Machine-learning estimates, not calculations

ML-estimated r²SCAN+rVV10 gives the bct In(101)/trigonal BaMg2Bi2(10-11) interface (remark: this method failed a lab check: work of separation) a W_sep of 0.66 J m⁻². ML-estimated r²SCAN+rVV10 gives P4/mmm MnAl(201) on R-3m MgCN2(01-12) (remark: this method failed a lab check: work of separation) a W_sep of 0.63 J m⁻². ML-estimated r²SCAN+rVV10 predicts that Cu(111) on BaWO4(001) (scheelite structure) (remark: this method failed a lab check: a work of adhesion's change between two substrates) has a W_sep of 0.58 J m⁻². ML-estimated r²SCAN+rVV10 predicts that the hexagonal Co(0001)/cubic SrMg(110) interface has a W_sep of 2.34 J m⁻². ML-estimated r²SCAN+rVV10 predicts that the hexagonal close-packed Os(10-10)/tetragonal LuPO4(100) interface (remark: this method failed a lab check: work of separation) has a W_sep of 0.87 J m⁻². ML-estimated r²SCAN+rVV10 gives the trigonal Co2AlSi2(0001)/orthorhombic Nb3B4(001) interface a W_sep of 4.39 J m⁻². ML-estimated r²SCAN+rVV10 predicts that the cubic SrCl2(111)/B3 AlSb(111)B interface has a W_sep of 0.28 J m⁻². ML-estimated r²SCAN+rVV10 gives the cubic LuS(100)/kesterite-type Cu2ZnSnS4(100) interface (remark: this method failed a lab check: work of separation) a W_sep of 1.56 J m⁻². ML-estimated r²SCAN+rVV10 gives the hexagonal MnAs(10-10)/cubic ZrB12(100) interface a W_sep of 2 J m⁻². ML-estimated r²SCAN+rVV10 predicts that the hexagonal La(0001)/NaCl-type InTe(111) interface has a W_sep of 2.01 J m⁻². ML-estimated r²SCAN+rVV10 gives the tetragonal Ta5Ge3(110)/4H-CdBr2(0001) interface (remark: this method failed a lab check: work of separation) a W_sep of 0.66 J m⁻². ML-estimated r²SCAN+rVV10 gives Pm-3m HoRh(110) on R-3c Ni3C(11-23) a W_sep of 3.7 J m⁻². ML-estimated r²SCAN+rVV10 predicts that the face-centered cubic Pt(110)/L12 ScRh3(100) interface has a W_sep of 4.72 J m⁻². ML-estimated r²SCAN+rVV10 predicts that the orthorhombic Y4C5(110)/wurtzite CuI(11-20) interface (remark: this method failed a lab check: work of separation) has a W_sep of 1 J m⁻². ML-estimated r²SCAN+rVV10 predicts that P4/mbm Nb3Si2(100) on P63/mmc PtSb(10-10) has a W_sep of 2.52 J m⁻². ML-estimated r²SCAN+rVV10 predicts that P4/mmm CoPt(101) on I4/mmm Y2BiO2(001) has a W_sep of 3.13 J m⁻². ML-estimated r²SCAN+rVV10 predicts that Pm-3m YZn(100) on Pm-3m YbIn(100) has a W_sep of 2.48 J m⁻². ML-estimated r²SCAN+rVV10 predicts that the Al-terminated 211 MAX-type V2AlC(0001)–Be(0001) interface (remark: this method has passed no lab check, and failed one on pairs that react) has a W_sep of 2.58 J m⁻². ML-estimated r²SCAN+rVV10 gives Fd-3m LaRu2(100) on P6/mmm VB2(10-11) a W_sep of 3.46 J m⁻². ML-estimated r²SCAN+rVV10 gives the cubic Fe(110)/tetragonal Bi2O2Se(101) interface (remark: this method failed a lab check: work of separation) a W_sep of 1.63 J m⁻². ML-estimated r²SCAN+rVV10 predicts that the cubic YH2(110)/body-centered cubic K(100) interface has a W_sep of 0.63 J m⁻². ML-estimated r²SCAN+rVV10 gives the cubic Nb3Sn(111)/cubic AlP(111)A interface (remark: this method failed a lab check: work of separation) a W_sep of 3.11 J m⁻². ML-estimated r²SCAN+rVV10 gives the cubic FeNi3(110)/L12 Ni3Si(110) interface a W_sep of 6.05 J m⁻². ML-estimated r²SCAN+rVV10 gives In(101) on V2C(111) (ζ-Fe2N structure) (remark: this method has passed no lab check, and failed one on pairs that react) a W_sep of 2.46 J m⁻². ML-estimated r²SCAN+rVV10 gives the α-Co2Si(100)/monoclinic SrGeO3(11-1) interface (remark: this method failed a lab check: work of separation) a W_sep of 1.26 J m⁻². ML-estimated r²SCAN+rVV10 gives the orthorhombic Mo2C(101)/tetragonal BaTe2(100) interface (remark: this method failed a lab check: work of separation) a W_sep of 2.07 J m⁻². ML-estimated r²SCAN+rVV10 gives the cubic LuPd(111)/hexagonal Co(10-10) interface a W_sep of 3.38 J m⁻². ML-estimated r²SCAN+rVV10 predicts that the NaCl-type NaI(100)/rhombohedral BaGeF6(10-10) interface has a W_sep of 0.2 J m⁻². ML-estimated r²SCAN+rVV10 gives the CuAu-I-type MnPt(001)/tetragonal CdZnTe2(001) [zincblende (100)] interface (remark: this method failed a lab check: work of separation) a W_sep of 1.73 J m⁻². ML-estimated r²SCAN+rVV10 predicts that the orthorhombic Pb3O4(100)/α-CaF2(110) interface has a W_sep of 0.67 J m⁻². ML-estimated r²SCAN+rVV10 predicts that the cubic BaZrO3(110)/γ-Mg2GeO4(110) interface has a W_sep of 3.18 J m⁻². ML-estimated r²SCAN+rVV10 gives the cubic SnF3(110)/tetragonal InGaSb2(100) [zincblende (110)] interface a W_sep of 0.47 J m⁻².